# A fitted model's guesses for real and hypothetical materials

Cr2VSn (Fm-3m) | ML-r2SCAN meta-GGA | zero-point vibrational energy (ZPVE): 34 meV per atom